Estimates for ideal, clean interfaces

ML-predicted r2SCAN+rVV10 predicts that P6/mmm LaCu2(0001) on Pm-3m HfIr3(111) has a work of interfacial separation of 3.53 J/m^2.